Estimates, from a fitted model

For each compound: ML-estimated enthalpy of formation from the elements [eV/at.]; ML-estimated characteristic Debye temperature [K]
Nb2As (P-31m, no. 162) is -0.58 369
LuBr3 (lutetium bromide) is -2.12 136
Ni2Ti0.8Mn0.2Ga is -0.47 339
AsIr is -0.33 290
AsOI is -0.77 161
CaTiS3 (calcium titanium sulfide) is -1.80 369
CoS6O13 is -1.22 284
GdS0.81Se0.2B0.015 is -2.24 261
TeSb is -0.12 172
SiS3 is -0.63 237
MgVFe2 is -0.02 465
TbAgRb2Cl6 is -2.12 173
MoFe2Se4 (Fd-3m, no. 227) is -0.47 220
Al2GeO5 is -2.93 723
Nb6S is -0.31 303
KBCl4 (Pnma) is -1.58 177